Estimates from a network trained on simulations (not simulated directly):

Crystal	Symmetry	Case	Method	Remark	Result
Ca₂ZrO₃	P1	-	ML-DFT (r2SCAN)	-	formation energy -3.05 eV per atom
AlGaAs (56.25% Al)–AlGaP (68.75% Al) heterointerface, (001) orientation, at the in-plane lattice constant of GaAs	-	-	ML-HSE06 + SOC	this method failed a lab check	conduction band lineup (Al₀.₆₈₇₅Ga₀.₃₁₂₅P measured from Al₀.₅₆₂₅Ga₀.₄₃₇₅As) -0.52 eV
Pb₂LaCl₂F₅	I4/mmm	-	ML-hybrid DFT (HSE06)	-	estimated VBM–CBM gap 5.00 eV
K₂Li₂BeP₂	C2/m	temperature: 300	ML-DFT (r2SCAN)	-	isotopically pure average lattice thermal conductivity at 300 K (r2SCAN, BTE) 2.89 W/m·K